Estimates for ideal, clean interfaces

With estimated r²SCAN+rVV10, we obtain for Fm-3m Co2FeAl(111) on Im-3m Na(110) a work of separation of 1.59 J/m².

Calculations on the tetragonal CoPt(101)/orthorhombic BiF₃(010) interface with estimated r²SCAN+rVV10 (remark: this method failed a lab check: work of separation) yield a work of separation of 0.54 J/m².

With estimated r²SCAN+rVV10, we obtain for the cubic V(110)/cubic Ti₂C(110) interface a work of separation of 4.55 J/m².

Calculations on the tetragonal NbP(001)/tetragonal CrO₂(101) interface with estimated r²SCAN+rVV10 yield a work of separation of 3.64 J/m².

Calculations on Fm-3m Co(111) on Cmcm ZrSi(010) with estimated r²SCAN+rVV10 yield a work of separation of 3.84 J/m².

With estimated r²SCAN+rVV10, we obtain for the cubic ErMg(110)/hexagonal Ti₂AlN(0001) interface a work of separation of 3.15 J/m².

Calculations on Ni(111) in contact with Sr-terminated orthorhombic perovskite-type SrZrO₃(010) with estimated r²SCAN+rVV10 (remark: this method failed a lab check: a work of adhesion's change between two substrates) yield a work of separation of 1.3 J/m².

With estimated r²SCAN+rVV10, we obtain for R-3m Sb(0001) on F-43m ZnS(111)B (remark: this method failed a lab check: work of separation) a work of separation of 0.42 J/m².

Calculations on Pm-3m PrMg(111) on P4mm BaTiO3(100) with estimated r²SCAN+rVV10 (remark: this method failed a lab check: work of separation) yield a work of separation of 2.41 J/m².

With estimated r²SCAN+rVV10, we obtain for the tetragonal Ta₂Se(001)/cubic Bi₁₂SiO₂₀(100) interface (remark: this method failed a lab check: work of separation) a work of separation of 0.42 J/m².

With estimated r²SCAN+rVV10, we obtain for the orthorhombic Pd₃S(001)/tetragonal In(101) interface a work of separation of 2.71 J/m².

With estimated r²SCAN+rVV10, we obtain for Rh(001) in contact with B-terminated aluminium diboride-type ZrB₂(0001) (remark: this method has passed no lab check, and failed one on pairs that react) a work of separation of 5.83 J/m².

Calculations on the orthorhombic BiGaO₃(001)/cubic Sr₃BiN(100) interface with estimated r²SCAN+rVV10 yield a work of separation of 1.39 J/m².

Calculations on the orthorhombic Al₄CO₄(010)/tetragonal TaBO₄(110) interface with estimated r²SCAN+rVV10 yield a work of separation of 2.12 J/m².

With estimated r²SCAN+rVV10, we obtain for the orthorhombic ZrGe₂(010)/cubic LaNi₂(111) interface a work of separation of 2.81 J/m².

With estimated r²SCAN+rVV10, we obtain for the cubic BAs(111)B/tetragonal BaAu₂O₄(101) interface a work of separation of 3.53 J/m².

Calculations on Pb(111) in contact with V-terminated cubic perovskite-type SrVO₃(001) with estimated r²SCAN+rVV10 (remark: this method has passed no lab check, and failed one on pairs that react) yield a work of separation of 0.66 J/m².

Calculations on the trigonal NiTe₂(0001)/monoclinic Hf₂Te(100) interface with estimated r²SCAN+rVV10 yield a work of separation of 1.41 J/m².

With estimated r²SCAN+rVV10, we obtain for the cubic LuNiSb(110)/monoclinic As₂Se₃(010) interface a work of separation of 1.29 J/m².

Calculations on Co(0001) in contact with anti-anatase-type Mo₂N(001) with estimated r²SCAN+rVV10 (remark: this method has passed no lab check, and failed one on pairs that react) yield a work of separation of 3.66 J/m².

With estimated r²SCAN+rVV10, we obtain for the orthorhombic MgSiN₂(100)/tetragonal CuGaS₂(101) interface a work of separation of 1.42 J/m².

With estimated r²SCAN+rVV10, we obtain for Fd-3m PrMg2(100) on I4/mmm MoSi2(001) a work of separation of 3.15 J/m².

Calculations on the cubic Au(111)/orthorhombic Ni₂Ge(101) interface with estimated r²SCAN+rVV10 yield a work of separation of 2.39 J/m².

With estimated r²SCAN+rVV10, we obtain for the cubic LiZn(111)/cubic BaF₂(111) interface (remark: this method failed a lab check: work of separation) a work of separation of 0.99 J/m².

Calculations on the cubic InTe(111)/hexagonal VB₂(101̄1) interface with estimated r²SCAN+rVV10 yield a work of separation of 1.37 J/m².

With estimated r²SCAN+rVV10, we obtain for the rhombohedral Ni₃C(011̄2)/hexagonal CrSb(101̄0) interface a work of separation of 2.89 J/m².

Calculations on the hexagonal AlB₂(0001)/monoclinic Ba₂TiO₄(010) interface with estimated r²SCAN+rVV10 (remark: this method failed a lab check: work of separation) yield a work of separation of 0.93 J/m².

With estimated r²SCAN+rVV10, we obtain for the cubic LuRh₂(100)/rhombohedral Sr₃P₂O₈(011̄5) interface (remark: this method failed a lab check: work of separation) a work of separation of 1.44 J/m².

Calculations on the cubic RuSi(100)/orthorhombic Ba₂ZnAs₂(010) interface with estimated r²SCAN+rVV10 yield a work of separation of 1.81 J/m².

Calculations on Pm-3m YB6(111) on P3121 GeO2(10-10) with estimated r²SCAN+rVV10 (remark: this method failed a lab check: work of separation) yield a work of separation of 2.51 J/m².

With estimated r²SCAN+rVV10, we obtain for the hexagonal ThNi₂(101̄1)/cubic CaS(100) interface (remark: this method failed a lab check: work of separation) a work of separation of 0.9 J/m².

With estimated r²SCAN+rVV10, we obtain for Pbcn V2C(010) on Im-3m Ta(100) a work of separation of 4.76 J/m².